amorphous Ti59Ge22Si19 oxide was studied in ML-DFT-r2SCAN (remark: a learned potential made the glass), where its static relative permittivity equals 13.5. amorphous Sn73Ge23Na4 oxide was studied in ML-DFT-r2SCAN (remark: a learned potential made the glass), where its static relative permittivity equals 13.1. amorphous In50Sn28W22 oxide was studied in ML-DFT-r2SCAN (remark: a learned potential made the glass), where its static relative permittivity equals 15.5. Within ML-DFT-r2SCAN, amorphous Y32Si32Hf22Ta14 oxide (remark: a learned potential made the glass) is found to have a static relative permittivity of 13.1. Si0.65Mg0.35OxNy glass (N/(N+O) = 0.66) was studied in ML-DFT-r2SCAN (remark: a learned potential made the glass), where its static relative permittivity equals 9.2. Within ML-DFT-r2SCAN, amorphous Zr50Hf34Si16 oxide (remark: a learned potential made the glass) is found to have a static relative permittivity of 18.1. Within ML-DFT-r2SCAN, amorphous Sn78Al13Hf9 oxide (remark: a learned potential made the glass) is found to have a static relative permittivity of 14.4. Within ML-DFT-r2SCAN, amorphous Si92Ba8 oxide (remark: a learned potential made the glass) is found to have a static relative permittivity of 4.84.